# Surrogate-model predictions for known or invented materials (not first-principles results)

ML-r2SCAN run on sodium potassium molybdenum oxide (NaKMo3O10) (P-1, #2), (010) slab, from the bulk band edges finished: valence band maximum below the vacuum level = 6.60 eV